Source of all values: a machine-learned model estimating the named method's output, not calculations or measurements. Some random noise has been added.

In this work, the pair binding energy for monoclinic ZrO2 containing Pt at an interstitial site and an extra Zn atom between lattice sites as nearest neighbours (remark: all defects neutral) at the surrogate HSE06 level is 0.1 eV.
Entry for a single C adatom and substitutional Br on the S site in adjacent positions in the monolayer WS2 lattice: surrogate HSE06 pair binding energy (energy of the isolated neutral defects minus that of the neutral pair) = about 1.5 eV.
The predicted defect-pair binding energy for substitutional Be on the Zr site adjacent to interstitial Cr in Hf0.5Zr0.5O2 in hafnia's polar orthorhombic form, with Hf and Zr in alternate (001) planes (remark: all defects neutral), using surrogate HSE06, is 6.45 eV.
Estimated pair stabilization energy (energy saved by combining two neutral defects into a neutral complex) for the 1NN complex of substitutional Sn on the Mg site with the Te_O substitutional defect in rock-salt MgO (surrogate HSE06): -0.1 eV.
For the Re-on-Zn substitution and Au substituting for Zn on neighbouring sites in zinc-blende ZnTe, we find the surrogate HSE06 neutral-state binding energy to be 2.4 eV.
Evaluating the pair dissociation energy (energy needed to split the neutral pair into isolated neutral defects) for one Ru atom in place of a host Ge atom in the first coordination shell of a vacant O site in rutile GeO2 with surrogate HSE06 gives 1.89 eV.
For one Ru atom in an interstitial position with Si at a site normally held by O as its nearest neighbour in tetragonal SrTiO3, the defect-pair binding energy (all species neutral, positive for attraction) at the surrogate HSE06 level of theory is 3.47 eV.
